Estimates, from a fitted model

# ML-estimated bulk modulus B [gigapascals]; ML-estimated thermal conductivity [W m⁻¹ K⁻¹]; ML-estimated maximum zone-centre phonon frequency [THz]; ML-estimated formation enthalpy [eV/atom]
sodium potassium iron antimonide (Na0.92K0.08Fe4Sb12), 88 1.7 7.7 -0.12
FIMn, 29.1 1.9 10 -1.8
Yb2SrAl2O7 (I4/mmm), 175 4.2 23 -3.6
zirconium arsenide (Zr6As), 105 3.8 8.3 -0.50
CsCd2Br5, 14.8 0.46 6.4 -1.3
TeP2O7, 39.6 2.4 36 -2.0
europium nickel selenide (EuNiSe3), 62 1.5 7.1 -1.1
cerium copper nickel arsenide (CeCu0.516Ni1.204As2) (I4/mmm), 89 7.4 7.7 -0.9
rubidium gallium iodide (RbGaI4), 10.5 0.50 6.5 -1.0
titanium gallium oxide (Ti4GaO8), 203 2.9 22 -3.0
Na2Mg(SiO3)2, 75 2.7 31 -2.9
Ti0.9C0.1N0.98, 306 38 21 -1.6
Rb3Cr2F9 (P63/mmc), 33.4 1.5 17 -3.1
strontium lanthanum tantalum oxide (Sr2LaTaO6), 130 1.8 23 -3.4
manganese carbide (Mn3C2), 203 13 21 -0.11
Cs2Ca2SiH10, 23.0 1.2 54 -0.39
La0.04Nd1.96SO2, 112 5.9 13 -3.6
Fe2.01SiO4.43F1.6H0.4 (Pnma), 117 4.7 43 -2.3
Sn4P2.45Pt0.2, 57 10 8.1 -0.19
VC0.99O0.01, 283 42 18 -0.55
Ca2P2O2S2.7Se0.3, 37.2 1.5 29 -1.8
cesium neodymium molybdenum selenide (CsNdMo2Se8), 20.7 0.9 11 -0.9
P2N3, 134 40 36 -0.31
Ca0.4Nd0.6Fe0.3Ti0.7O3, 158 1.7 23 -3.3